Machine-learning estimates, not calculations

4H-SiC in P63mc, first-neighbour pair formed by one N atom in place of a host C atom and substitutional Ag on the C site
functional: ML-HSE06
stabilization energy of the pair in Ag_C(0) + N_C(+1) → Ag_C–N_C(+1): 0.61 eV

wurtzite ZnO in P63mc, nearest-neighbor pair of a N_i interstitial and magnesium on the zinc site
functional: ML-predicted HSE06
binding energy of the complex formed via Mg_Zn(0) + N_i(+1) → Mg_Zn–N_i(+1): 0.17 eV

monoclinic HfO2, complex of C in place of one Hf atom and an extra, interstitial Li atom
functional: surrogate HSE06
remark: shallow levels aren't counted
+2/+1 charge-state transition energy above the VBM: 0.55 eV

diamond cubic Si in Fd-3m, Ag on Si's site next to interstitial vanadium (V, which isn't a vacancy)
functional: ML-HSE06
remark: shallow levels aren't counted
(+2/+1) thermodynamic transition level above the valence band edge: 0.13 eV

Sc2O3 in Ia-3, interstitial Cl diffusion, bixbyite, charge +3
functional: surrogate r2SCAN
rate-limiting migration barrier: 2.18 eV

monoclinic ZrO2, Si on the Zr sublattice and Ba on the Zr sublattice side by side
functional: ML-predicted HSE06
remark: shallow levels aren't counted
ε(+1/0) measured down from the conduction band edge: 4.61 eV

β-Ga2O3, Br_O-S_O pair
functional: ML-predicted HSE06
remark: shallow levels aren't counted
transition level above valence band (+5/+3): 0.93 eV

wurtzite GaN, nearest-neighbor pair of a Cu atom occupying a Ga site and Al substituting for Ga
functional: ML-HSE06
remark: shallow levels aren't counted
position of the -1/-2 level above the VBM: 1.75 eV

hexagonal La2O3 in P-3m1, Al on the La site next to an As atom occupying a La site
functional: estimated HSE06
remark: shallow levels aren't counted
transition level above valence band (+3/+2): 0.5 eV

fluorite CaF2, mobile interstitial Pd [0]
functional: surrogate r2SCAN
hopping barrier for long-range diffusion: 0.77 eV

α-quartz SiO2 in P3221, P_O-H_i complex
functional: surrogate HSE06
remark: shallow levels aren't counted
ε(+3/+2) − E_V: 0.18 eV

InGaAs2 in P-4m2, Nb migration by the interstitial mechanism, ordered zinc-blende, charge 0
functional: surrogate r2SCAN
energy barrier for diffusion (excluding formation): 0.97 eV